Predictions of a model fitted to DFT for known or invented materials (not simulated directly)

ML-DFT-r2SCAN predicts that orthorhombic Cu3Ge5Pd2 (Pmma, No. 51) has an elastic constant (C44) of 42.5 GPa.

ML-DFT-r2SCAN predicts that rhombohedral NaErS2 (R-3m, No. 166) has a vibrational free energy (100 K) of 29.8 meV/atom.

ML-DFT-r2SCAN gives SbO(VO4) (C2/c) (at 300 K) a tunnelling percent of conductivity of 7.1.

ML-DFT-r2SCAN predicts that tetragonal Sr2Pt3InSn4 (P-4m2, No. 115) has an interband ε2 (5 eV) of 6.67.

ML-r2SCAN shifted to the HSE06 gap predicts that rhombohedral ZnSi(BO3)2 (R-3, No. 148) has a refractive index at long wavelengths of 1.75.

ML-DFT-HSE06 predicts that triclinic Rb2ZrRe2O10 (P-1, No. 2) has a refractive index of 1.69.

ML-r2SCAN+rVV10 and r2SCAN predicts that triclinic Ba6InCuHgSb2Te6 (P1, No. 1) has a largest longitudinal e of 0.32 C/m².

ML-DFT-r2SCAN predicts that monoclinic CaTi6Zn3O16 (P2/m, No. 10) (temperature: 300 K) has a tunnelling percent of conductivity of 27.3.